TlAlSi2O6 (No. 88) / ML-HSE06 / predicted Eg^SOC 5.54 eV
Hf3Ge2S8 (C2/m) / ML-r2SCAN / predicted Eg^SOC 0.90 eV